{"formula": "InGaP2(001)–Hf3Si2 interface", "xc": "ML-r²SCAN", "specific interfacial energy [J/m2]": 0.11}